These calculated values have been blurred a little, so none is exact

formula & space group & system & theory & migration barrier (in all three dimensions) [eV] \\
\hline
Co & P63/mmc & vacancy-mediated W diffusion, hcp, on Co's site, paired with a vacancy of Co & approximate r2SCAN & 0.57 \\
Si & Fd-3m & In migration by the vacancy mechanism, diamond-cubic, on Si's site, paired with a vacancy of Si, charge 0, unpaired electrons: 1 & approximate HSE06 & 2.43 \\